Values estimated by a neural network for real and hypothetical materials.

When the C49-type TiSi2 (111)–Ni (111) interface is calculated with ML-r2SCAN+rVV10 (remark: this method failed a lab check), the work of separation W_sep is 3.94 J m⁻².